We used a machine-learned model to estimate what the named method would give for every value below; these are not calculations or measurements. Some random noise has been added.

In the ML-estimated HSE06 description of interstitial Pd directly beside H occupying one O site in polar orthorhombic HfO2, the neutral-state binding energy is 4.0 eV.
Evaluating the binding energy (neutral pair relative to its separate neutral parts, positive if bound) for the nearest-neighbour configuration of Bi substituting for S and the S monovacancy in bulk 2H-MoS2 with ML-estimated HSE06 gives 1.09 eV.
Note on P substituting for O in the first coordination shell of N on the O sublattice in rutile SnO2: binding energy (separated minus paired, all defects neutral) with ML-estimated HSE06 is about 2.6 eV.
For reference, the ML-estimated HSE06 neutral binding energy (referenced to the two isolated neutral defects, positive if pairing is favoured) for a complex of interstitial Pd and a single Fe interstitial at nearest-neighbour separation in orthorhombic Si2N2O is 2.0 eV.
What does ML-estimated HSE06 give for the pair binding energy (energy of the isolated neutral defects minus that of the neutral pair) of a complex of the Si_O substitutional defect and substitutional Sc on the Zr site at nearest-neighbour separation in monoclinic ZrO2? 1.19 eV.
Checked the ML-estimated HSE06 association energy (energy released on pairing, with all species neutral) for Cl at an interstitial site paired with the C_i defect at nearest-neighbour distance in zinc-blende BAs and got 1.91 eV.
The ML-estimated HSE06 result for the association energy (energy released on pairing, with all species neutral) of a complex of interstitial H and As occupying one N site at nearest-neighbour separation in BN (F-43m) is about 0.50 eV.
Within ML-estimated HSE06, the binding energy (separated minus paired, all defects neutral) for an extra Pt atom between lattice sites paired with one Pt atom in an interstitial position at nearest-neighbour distance in Si2N2O (Cmc21) comes to 1.9 eV.
System: a single Pt interstitial adjacent to one Ta atom in place of a host Sr atom in SrTiO3 (I4/mcm) (remark: all defects neutral); functional: ML-estimated HSE06; defect-defect binding energy: 2.2 eV.
ML-estimated HSE06 association energy (energy released on pairing, with all species neutral) for a complex of N occupying one O site and Cl on the O sublattice at nearest-neighbour separation in TiO2 (P42/mnm): 2.4 eV.
For a vacancy left by a missing B atom and the W-on-B substitution on neighbouring sites in BN (P63/mmc), the ML-estimated HSE06 binding energy (separated minus paired, all defects neutral) is 5.0 eV.
ML-estimated HSE06 | Si substituting for As and S at a site normally held by As on neighbouring sites in GaAs (remark: all defects neutral) | pairwise binding energy | 1.6 eV
ML-estimated HSE06 predicts the neutral binding energy (referenced to the two isolated neutral defects, positive if pairing is favoured) for the 1NN complex of the Bi_O substitutional defect with Mg occupying one Hf site in HfO2 (Pca21) to be 5.03 eV.
Within the ML-estimated HSE06 approximation, the complex binding energy (sum of the two neutral formation energies minus that of the neutral pair) for a defect pair in wurtzite BeO with the Fe_Be substitutional defect next to substitutional Si on the O site takes the value 6.6 eV.
[ML-estimated HSE06] The neutral binding energy (referenced to the two isolated neutral defects, positive if pairing is favoured) for N on the O sublattice immediately neighbouring Ti at a site normally held by La in La2O3 (P-3m1) is 3.9 eV.
For the pair binding strength (energy by which the neutral pair lies below its separate neutral constituents) of a single Sn atom replacing Ca directly beside H occupying one F site in fluorite CaF2, ML-estimated HSE06 yields 4.7 eV.
Note that the ML-estimated HSE06 neutral-pair binding energy for BeO (P63mc) with Y substituting for Be sitting right next to an interstitial Zn atom is -0.4 eV.
At the ML-estimated HSE06 level, the binding energy (drop in energy from two distant neutral defects to one neutral pair) for bulk 2H-WS2 in which a vacancy on the S sublattice has captured an interstitial Au atom is 2.54 eV.
